## monoclinic TaAs₂(201̄)/rhombohedral Ca₂AsI(101̄4) junction
ML-r2SCAN+rVV10 results
remark: this method failed a lab check
ideal work of separation (W_sep): 0.86 J/m²

## tetragonal CaMoO₄(001)/cubic InP(100) junction
ML-r2SCAN+rVV10 results
remark: this method failed a lab check
ideal work of separation (W_sep): 0.70 J/m²

## R-3m LaCuO2(01-12) on P63/mmc BN(0001), fit 2
ML-r2SCAN+rVV10 results
remark: this method failed a lab check
ideal work of separation (W_sep): 0.39 J/m²

## tetragonal Ni₂B(101)/tetragonal CdSnAs₂(110) junction
ML-r2SCAN+rVV10 results
remark: this method failed a lab check
ideal work of separation (W_sep): 2.26 J/m²

## cubic YMg(100)/orthorhombic Ca₂Si(001) junction
ML-r2SCAN+rVV10 results
remark: this method failed a lab check
ideal work of separation (W_sep): 1.43 J/m²

## Cc Cu2GeS3(010) on P63/mmc Ru(0001)
ML-r2SCAN+rVV10 results
remark: this method failed a lab check
ideal work of separation (W_sep): 2.65 J/m²

## cubic HfN(100)/fcc Ac(111) junction
ML-r2SCAN+rVV10 results
remark: this method failed a lab check
ideal work of separation (W_sep): 1.70 J/m²

## orthorhombic NiGe(101)/hexagonal WSe₂(0001) junction
ML-r2SCAN+rVV10 results
remark: this method failed a lab check
ideal work of separation (W_sep): 0.66 J/m²

## bcc Cr(100)/cubic RhSi(100) junction
ML-r2SCAN+rVV10 results
remark: this method failed a lab check
ideal work of separation (W_sep): 3.36 J/m²

## R-3m MoB2(10-11) on P42/nmc ZrO2(100), fit 2
ML-r2SCAN+rVV10 results
remark: this method failed a lab check
ideal work of separation (W_sep): 2.01 J/m²

## orthorhombic AlInN₂(110) [wurtzite (10-10)]/hexagonal CdS(0001)A junction
ML-r2SCAN+rVV10 results
remark: this method failed a lab check
ideal work of separation (W_sep): 1.37 J/m²

## hexagonal AlB₂(0001)/cubic Sc₂O₃(100) junction
ML-r2SCAN+rVV10 results
remark: this method failed a lab check
ideal work of separation (W_sep): 1.45 J/m²